formula & symmetry & case & method & remark & result \\
\hline
SnGeCl4 & C2/m & - & ML-r²SCAN+rVV10 & - & electron effective mass 0.6 electron masses \\
tetragonal Mg$_{2}$CdZnS$_{4}$ & I$\bar{4}$2m, #121 & antisite Zn on the Cd sublattice (Zn$_\text{Cd}$), at the allowed chemical potentials that minimize its formation energy & ML-r²SCAN with HSE06 band edges & further charges may be stable & formation energy with Fermi level in mid gap 0.0 eV \\
Rh$_{2}$P(111) on a TlBiS$_{2}$(10$\bar{1}$4) substrate, lattice match 2 & - & - & ML-r²SCAN+rVV10 & this method failed a lab check & work of separation 1.4 J/m² \\
ScPd on O-terminated diamond(111) & - & - & ML-r²SCAN with HSE06 band edges & this method failed a lab check & electron barrier 4.0 eV \\